Crystal & Theory & Remark & Result \\
\hline
Ga0.8125Al0.1875P/Ga0.625Al0.375P (substrate: GaAs0.25P0.75(001)) & ML-HSE06 + spin-orbit coupling & this method failed a lab check & conduction band offset ΔEc (positive if lower in Al0.1875Ga0.8125P) -0.1 eV \\
ZnS0.3125Te0.6875/In0.875Ga0.125As on InAs(001) & ML-HSE06 + spin-orbit coupling & this method failed a lab check & conduction band offset ΔEc (positive if lower in ZnS0.3125Te0.6875) -1.1 eV \\